Neural-network predictions.

## amorphous SiO2/HfO2 with a mixed-oxide dipole layer (50% Al, 50% V, 10.9×10¹⁴ cations/cm²)
ML-r²SCAN results
remark: a learned potential made the glass; this method failed a lab check; the HfO2 is largely crystalline
ΔV_T: 0.029 V

## amorphous SiO2/HfO2 interface modified by an oxide layer of 75 at.% Tl and 25 at.% Y on a cation basis
ML-r²SCAN results
remark: a learned potential made the glass; this method failed a lab check; the HfO2 is largely crystalline
ΔV_T: -1.024 V

## a-SiO2/a-HfO2 (Pb oxide layer)
ML-r²SCAN results
remark: a learned potential made the glass; this method failed a lab check; the HfO2 is largely crystalline
ΔV_T: -0.914 V

## amorphous SiO2/HfO2 interface modified by an oxide layer of 50 at.% Gd and 50 at.% Li on a cation basis
ML-r²SCAN results
remark: a learned potential made the glass; this method failed a lab check; the HfO2 is largely crystalline
ΔV_T: -0.703 V

## amorphous SiO2/HfO2 interface modified by an oxide layer of 50 at.% Li and 50 at.% Ce on a cation basis
ML-r²SCAN results
remark: a learned potential made the glass; this method failed a lab check; the HfO2 is largely crystalline
ΔV_T: -0.724 V

## amorphous SiO2/HfO2 with an oxide layer of 75% Sn and 25% Tl
ML-r²SCAN results
remark: a learned potential made the glass; this method failed a lab check; the HfO2 is largely crystalline
ΔV_T: -0.335 V

## amorphous SiO2/HfO2 interface modified by an oxide layer of 75 at.% Gd and 25 at.% Ga on a cation basis
ML-r²SCAN results
remark: a learned potential made the glass; this method failed a lab check; the HfO2 is largely crystalline
ΔV_T: -0.345 V

## amorphous SiO2/HfO2 interface modified by an oxide layer of 75 at.% Ce and 25 at.% Te on a cation basis
ML-r²SCAN results
remark: a learned potential made the glass; this method failed a lab check; the HfO2 is largely crystalline
ΔV_T: -0.560 V